Approximate values from a learned model for materials that may not exist (not simulated directly)

[an ML model of a dielectric-dependent hybrid+SOC] junction between SrSnxGe1−xO3 (x = 0.5) and YInO3, coherently strained to (001)-oriented KTaO3 (remark: this method failed a lab check): electron barrier from the first layer into the second = 1.95 eV
[an ML model of a dielectric-dependent hybrid+SOC] junction between BaxSr1−xHfO3 (x = 0.5) and PbTiO3, coherently strained to (001)-oriented SrTiO3 (remark: this method failed a lab check): electron barrier from the first layer into the second = -2.09 eV